Machine-learning estimates, not calculations

surrogate HSE06 hybrid DFT run on HfO2 in Pca21, Al on Hf's site next to Sn on Hf's site (remark: shallow levels aren't counted) finished: charge-state transition level (+/0) referenced to the VBM = 0.61 eV
ML-estimated HSE06 hybrid DFT run on 4H-SiC in P63mc, Ga on C's site next to Zn on C's site (remark: shallow levels aren't counted) finished: charge-state transition level (2-/3-) referenced to the VBM = 2.66 eV